Estimates from a network trained on simulations (not first-principles results).

O4VZr (space group P21/c) / ML-r2SCAN+U / splitting between the top valence band and the next same-spin band: 0.002 eV
Sr3In6Fe2N4O25 (space group P21) / ML-r2SCAN+U / splitting between the top valence band and the next same-spin band: 0.007 eV
I6PuRb2 (space group P-1) / ML-r2SCAN+rVV10 / splitting between the top valence band and the next same-spin band: 0.039 eV
Cl6K2NaRu (space group C2/m) / ML-r2SCAN+rVV10 / splitting between the top valence band and the next same-spin band: 0.051 eV
EuHO5S (space group P21/c) / ML-DFT (r2SCAN) / splitting between the top valence band and the next same-spin band: 0.000 eV
Gd2O8SiW (space group I-4) / ML-DFT (r2SCAN) / splitting between the top valence band and the next same-spin band: 0.013 eV
CrAs2O6 (space group P42/mnm) / ML-r2SCAN+U / splitting between the top valence band and the next same-spin band: 0.011 eV
Ba2O26RhTi5V6 (space group P-1) / ML-r2SCAN+U / splitting between the top valence band and the next same-spin band: 0.036 eV
HfHgMnSe4 (space group P-1) / ML-DFT (r2SCAN) / splitting between the top valence band and the next same-spin band: 0.061 eV
NiO8RuSb2 (space group Cmmm) / ML-r2SCAN+U / splitting between the top valence band and the next same-spin band: 0.457 eV
MnS5Tl2Y2 (space group Pnma) / ML-r2SCAN+rVV10 / splitting between the top valence band and the next same-spin band: 0.003 eV
C28H24FeN18 (space group P-1) / ML-r2SCAN+rVV10 / splitting between the top valence band and the next same-spin band: 0.232 eV
CoF6HgNa (space group C2/c) / ML-r2SCAN+U / splitting between the top valence band and the next same-spin band: 0.003 eV
CoF6Rb2 (space group C2) / ML-r2SCAN+U / splitting between the top valence band and the next same-spin band: 0.027 eV
Ca2F6Ni (space group P-3) / ML-r2SCAN+U+rVV10 / splitting between the top valence band and the next same-spin band: 0.004 eV
Eu2Ge4K4Te16U (space group P-1) / ML-DFT (r2SCAN) / splitting between the top valence band and the next same-spin band: 0.020 eV
Mo2S9Sr3Ti (space group C2) / ML-r2SCAN+U / splitting between the top valence band and the next same-spin band: 0.076 eV
In3O15V5Zr (space group I4/mmm) / ML-r2SCAN+U / splitting between the top valence band and the next same-spin band: 0.005 eV
NiPuO2(CO3) (space group P63/mmc) / ML-DFT (r2SCAN) / splitting between the top valence band and the next same-spin band: 0.004 eV
Ba2CuF14Sb2Sr (space group C2/c) / ML-DFT (r2SCAN) / splitting between the top valence band and the next same-spin band: 0.002 eV
KO5PaV (space group C2/c) / ML-DFT (r2SCAN) / splitting between the top valence band and the next same-spin band: 0.042 eV
K2Ag4Fe2O5 (space group P42/mnm) / ML-r2SCAN+U / splitting between the top valence band and the next same-spin band: 0.001 eV
N4PuSr2Zr (space group P2/m) / ML-DFT (r2SCAN) / splitting between the top valence band and the next same-spin band: 0.078 eV
Sr2MnPuO6 (space group P21/c) / ML-r2SCAN+U / splitting between the top valence band and the next same-spin band: 0.019 eV